# Estimates from a network trained on simulations for known or invented materials (not simulated directly)

ML-r²SCAN predicts that MgSc12Ti2Re6 intermetallic (R-3m, rhombohedral) has a predicted band gap of 0.0 eV.